P4/nmm Bi2OS2(001) on Cmcm Sr2Ta2O7(010); ML-r2SCAN+rVV10 (remark: this method failed a lab check); work of separation: 0.52 J/m²
hexagonal ZnO (11-20) with a rhombohedral Sr<sub>2</sub>NBr (10-14) overlayer; ML-r2SCAN+rVV10 (remark: this method failed a lab check); work of separation: 1.48 J/m²
trigonal SrGeTeO<sub>6</sub> (0001) with a pyrochlore Bi<sub>2</sub>Ir<sub>2</sub>O<sub>7</sub> (111) overlayer; ML-r2SCAN+rVV10 (remark: this method failed a lab check); work of separation: 0.94 J/m²
chalcopyrite AgAlTe<sub>2</sub> (110) with a cubic RuS<sub>2</sub> (100) overlayer; ML-r2SCAN+rVV10 (remark: this method failed a lab check); work of separation: 0.86 J/m²
cubic InP (111)B with a cubic YZn (110) overlayer; ML-r2SCAN+rVV10 (remark: this method failed a lab check); work of separation: 2.44 J/m²
hexagonal MnAs (10-10) with a hexagonal ZrNi<sub>3</sub> (10-11) overlayer; ML-r2SCAN+rVV10 (remark: this method failed a lab check); work of separation: 3.10 J/m²
hexagonal MoSe<sub>2</sub> (0001) with a tetragonal TaO<sub>2</sub> (110) overlayer; ML-r2SCAN+rVV10 (remark: this method failed a lab check); work of separation: 0.43 J/m²
tetragonal AlInP<sub>2</sub> (001) [zincblende (100)] with an orthorhombic perovskite BaTiO<sub>3</sub> (010) overlayer; ML-r2SCAN+rVV10 (remark: this method failed a lab check); work of separation: 0.89 J/m²